Learned estimates of DFT results for known or invented materials (not simulated directly):

According to ML-hybrid DFT (HSE06), cubic Co3 Pd10 Te12 V3 (Pm-3m) has a predicted E_gap of 0.0 eV.
At the ML-GW (G0W0@r²SCAN) level, ScInO3 (Pnma) shows a predicted E_gap of 4.9 eV.
At the ML-hybrid DFT (HSE06) level, C15H14N4O6 (P-1) shows a predicted E_gap of 2.8 eV.
At the ML-hybrid DFT (HSE06) level, MgNb2Ga2Te3S4 (R3) shows a predicted E_gap of 0.6 eV.
At the ML-hybrid DFT (HSE06) level, orthorhombic Cu2 Pb1 Se2 Te1 (Cmc2_1) shows a predicted E_gap of 0.0 eV.
At the ML-hybrid DFT (HSE06) level, tetragonal Co1 Hf1 La2 Te2 Zn1 (P4/mmm) shows a predicted E_gap of 0.0 eV.
At the ML-hybrid DFT (HSE06) level, C20H8F6O6 (P-1) shows a predicted E_gap of 3.3 eV.
According to ML-hybrid DFT (HSE06), monoclinic Al1 Cs2 H6 K1 (Pm) has a predicted E_gap of 3.7 eV.
At the ML-hybrid DFT (HSE06) level, tetragonal Ca1 N2 Si1 (I-42d) shows a predicted E_gap of 5.0 eV.
According to ML-hybrid DFT (HSE06), Cs7RbNi4C8O24 (C2/c) has a predicted E_gap of 4.8 eV.
According to ML-hybrid DFT (HSE06), Be2Ge3CN4 (C2) has a predicted E_gap of 3.9 eV.
At the ML-hybrid DFT (HSE06) level, triclinic C16H12Cl3NO3 (P-1) shows a predicted E_gap of 3.6 eV.
At the ML-hybrid DFT (HSE06) level, monoclinic C14H12BF2ZrO2 (Cc) shows a predicted E_gap of 2.6 eV.
According to ML-hybrid DFT (HSE06), monoclinic Cu1 O4 Sc2 (P2_1/c) has a predicted E_gap of 3.7 eV.
According to ML-hybrid DFT (HSE06), tetragonal Cd2 F7 Li2 Rb1 (I4/mmm) has a predicted E_gap of 5.8 eV.
At the ML-hybrid DFT (HSE06) level, SnSe (R3m) shows a predicted E_gap of 0.2 eV.
At the ML-hybrid DFT (HSE06) level, trigonal Ac2 C2 I3 P1 Zr2 (P-3m1) shows a predicted E_gap of 0.2 eV.
According to ML-hybrid DFT (HSE06), tetragonal Ni2 Sc2 Sn1 Te1 (P-4m2) has a predicted E_gap of 0.4 eV.
At the ML-hybrid DFT (HSE06) level, NiGeO3 (Imma) shows a predicted E_gap of 3.4 eV.
At the ML-hybrid DFT (HSE06) level, Tl2Hg2PdCl8 (I41/a) shows a predicted E_gap of 3.0 eV.
According to ML-hybrid DFT (HSE06), orthorhombic Co9 La2 Ni9 Si8 (Pmm2) has a predicted E_gap of 0.0 eV.
According to ML-hybrid DFT (HSE06), monoclinic Cl8 Np1 Rb2 (C2/m) has a predicted E_gap of 2.7 eV.
According to ML-DD-RSH-CAM with spin-orbit coupling, trigonal Nb1 O6 Sr1 V1 (P3) has a predicted E_gap of 5.7 eV.
At the ML-hybrid DFT (HSE06) level, cubic As4 Li8 Zr1 (Fd-3m) shows a predicted E_gap of 1.9 eV.
At the ML-hybrid DFT (HSE06) level, triclinic C6H15NO2 (P-1) shows a predicted E_gap of 6.9 eV.
According to ML-DD-r²SCANH with spin-orbit coupling, orthorhombic La2 O5 Ti1 (Cmcm) has a predicted E_gap of 5.7 eV.
At the ML-GW (G0W0@r²SCAN) level, MgHg2Te3 (Imm2) shows a predicted E_gap of 1.1 eV.
At the ML-hybrid DFT (HSE06) level, orthorhombic Gd4 Mo4 O11 (Pbam) shows a predicted E_gap of 1.1 eV.
At the ML-hybrid DFT (HSE06) level, Cs10AlO5 (Pnnm) shows a predicted E_gap of 0.0 eV.
According to ML-hybrid DFT (HSE06), cubic Co2 O12 Si4 Ti1 (P2_13) has a predicted E_gap of 4.1 eV.
At the ML-hybrid DFT (HSE06) level, monoclinic Br2 F4 Rb2 Ru1 (C2/m) shows a predicted E_gap of 2.2 eV.
According to ML-hybrid DFT (HSE06), monoclinic Bi1 Cl6 Cs1 Cu1 (C2) has a predicted E_gap of 2.7 eV.